Predictions of a model fitted to DFT for materials that may not exist

When the Ti3B4 (001)/magnesium iodide (0001) interface is calculated with ML-r2SCAN+rVV10 with HSE06 band edges (remark: this method failed a lab check), the barrier height ΦBn is 0.20 eV.